Estimates, from a fitted model

ML-estimated band gap energy [eV]:
Ba0.24Sr1.76ZnWO6 is 3.65
Ag2TiSO6 is 2.94
Ba2BiBrO6 is 2.90
Ag3Sm(AsS4)2 (C2/c) is 1.88
Ge3Bi2.55V0.45O10.5 (C2/m) is 3.08
GaS0.17Te0.83 is 1.61
dipotassium diselenide is 1.70
Rb2Bi8Te13 is 0.19
Al2Cd0.99Zn0.01S4 is 3.90
CuAlSiH4 is 2.44
CsPbBr1.6Cl1.4 is 2.56
BaGaAgSe3 is 2.12
BaY2BeO5 (I4/mcm) is 5.65
La3S(ClO2)3 is 5.93
Na2CuGeS3 is 2.39
Gd0.6Y0.4O1.4H0.2 is 4.87